Approximate values from a learned model for known or invented materials (not simulated directly)

When Ca2CuAg6 in R-3m is calculated with ML-DFT-r2SCAN, the ε″ (interband, 5 eV) is 4.14.

When Ra3Mg2Bi4 in C2/m, #12 is calculated with ML-r²SCAN+rVV10, the ε″ (interband, 5 eV) is 6.66.

We ran ML-DFT-r2SCAN on MgTiPtZn in F-43m, #216 and found that its ε″ (interband, 5 eV) is 10.9.

We ran ML-DFT-r2SCAN on Ca3Au4Zn4 in Immm, #71 and found that its ε″ (interband, 5 eV) is 4.81.

We ran ML-DFT-r2SCAN on Ca19Zn7P6Au5 in P4/mmm, #123 and found that its ε″ (interband, 5 eV) is 5.37.

When Hf3S4 in F-43m, #216 is calculated with ML-DFT-r2SCAN, the ε″ (interband, 5 eV) is 5.11.

We ran ML-r²SCAN+rVV10 on Eu5Cd2Sb5F in Cmcm, #63 and found that its ε″ (interband, 5 eV) is 8.19.

We ran ML-DFT-r2SCAN on Ni3Ag2 in Immm and found that its ε″ (interband, 5 eV) is 4.67.

We ran ML-DFT-r2SCAN on Al4COS2 in P2/m, #10 and found that its ε″ (interband, 5 eV) is 6.40.

We ran ML-r²SCAN+rVV10 on Sr2ZnGa in Amm2 and found that its ε″ (interband, 5 eV) is 4.22.

When MnRuOGa in F-43m, #216 is calculated with ML-DFT-r2SCAN, the ε″ (interband, 5 eV) is 6.17.

When CaNiRhSeAs in P4/nmm, #129 is calculated with ML-DFT-r2SCAN, the ε″ (interband, 5 eV) is 6.05.

When MnPd5Cu6 in Immm, #71 is calculated with ML-DFT-r2SCAN, the ε″ (interband, 5 eV) is 5.51.

We ran ML-DFT-r2SCAN on InGeSi in I4/mmm, #139 and found that its ε″ (interband, 5 eV) is 7.95.

When Tb3CuNiTe4S2 in P1, #1 is calculated with ML-DFT-r2SCAN, the ε″ (interband, 5 eV) is 8.6.

When Y2IrPdSn4 in Amm2, #38 is calculated with ML-DFT-r2SCAN, the ε″ (interband, 5 eV) is 9.1.

We ran ML-DFT-r2SCAN on Sr2PdIrZn6 in R-3m, #166 and found that its ε″ (interband, 5 eV) is 5.05.

When CuAsSe4 in C2/m, #12 is calculated with ML-r²SCAN+rVV10, the ε″ (interband, 5 eV) is 7.07.

We ran ML-DFT-r2SCAN on Sr3In2Zn9 in Immm and found that its ε″ (interband, 5 eV) is 3.78.

We ran ML-DFT-r2SCAN on Pd2PtZn6 in Cm, #8 and found that its ε″ (interband, 5 eV) is 6.88.

We ran ML-DFT-r2SCAN on Tm4RhIn in F-43m, #216 and found that its ε″ (interband, 5 eV) is 6.80.

When Hf4Ag12PdRu3Au4 in P-43m, #215 is calculated with ML-DFT-r2SCAN, the ε″ (interband, 5 eV) is 6.84.

We ran ML-DFT-r2SCAN on La3YZrRh2 in P63/m, #176 and found that its ε″ (interband, 5 eV) is 6.89.

When Sc3Ru2Ga4 in C2/m, #12 is calculated with ML-DFT-r2SCAN, the ε″ (interband, 5 eV) is 9.2.